{"compound": "WCo2", "space_group": "P4/mmm", "method": "ML-HSE06", "predicted electronic band gap [eV]": 0.0}